Within ML-DFT (r2SCAN), the CdTe(110)–Mg interface is found to have an interface energy of -0.4 J/m^2.
The (10-14) surface plane of MgZrS3 (magnesium zirconium sulfide) in R-3, #148 was studied in ML-r²SCAN+D4, where its ionisation energy equals 6.5 eV.
the P3112 V6C5(10-12)/Fm-3m CrN(100) interface was studied in ML-r²SCAN+rVV10 with HSE06 band edges (remark: this method failed a lab check), where its Schottky barrier height for electrons equals 0.4 eV.
Within ML-DFT (r2SCAN), ScFe4Sn2 in P42/mnm is found to have a ΔE_f of 0.0 eV atom⁻¹.
Within ML-DD-RSH-CAM with spin-orbit coupling, MnZn2Te3 in Imm2 is found to have a predicted bandgap of 2.6 eV.
the junction between In0.1875Al0.1875Ga0.625As0.3125Sb0.6875 and In0.1875Al0.625Ga0.1875As0.25Sb0.75 on a (001) GaSb substrate was studied in ML-HSE06 with spin–orbit coupling (remark: this method failed a lab check), where its valence-band edge of the first layer above that of the second layer equals 0.2 eV.
the (301) Hf2Ti3BN4 surface in C2/m, #12 was studied in ML-DFT (r2SCAN), where its specific surface energy equals 1.6 J/m^2.
Within ML-hybrid DFT (HSE06), the (001) NaMn(CO3)2 surface in P-1, #2 (from the bulk band edges) is found to have an ionisation energy of 6.8 eV.